Surrogate-model predictions

Ag(111) deposited on fluorite-type CeO2(110) by estimated r²SCAN+rVV10 (remark: this method failed a lab check: a work of adhesion's change between two substrates) -> work of separation 0.8 J m⁻²
Fm-3m MgO(100)/F-43m BP(110) stack by estimated r²SCAN+rVV10 -> work of separation 0.4 J m⁻²
Fm-3m LiF(100)/I-42d CuBS2(110) stack by estimated r²SCAN+rVV10 -> work of separation 0.2 J m⁻²
R-3m TlErS2(0001)/F-43m BAs(111)A stack by estimated r²SCAN+rVV10 -> work of separation 0.3 J m⁻²